Output of a DFT surrogate

When the (201) surface of BaAlRh in P213 is calculated with ML-DFT (r2SCAN), the γ_surf is 0.81 J/m².
We ran ML-r2SCAN+rVV10 on the (107) face of rubidium lithium zinc telluride (RbLiZnTe2) in I-4m2, tetragonal and found that its ionization potential (IP) is 4.58 eV.
We ran ML-DFT (r2SCAN) on the (001) face of strontium samarium aluminum oxide (SrSmAl3O7) in Cmm2, orthorhombic (from the bulk band edges) (remark: 4f levels left out) and found that its ionization potential (IP) is 6.43 eV.
We ran ML-HSE06 + spin-orbit coupling on In0.75Al0.25P/InAs0.9375P0.0625 on InP(001) (remark: this method failed a lab check) and found that its conduction-band offset (InAs0.9375P0.0625 minus In0.75Al0.25P) is -0.78 eV.